For Yb₇CoO₁₂: ML-estimated thermal expansion coefficient α ≈ 1.9 10⁻⁶/K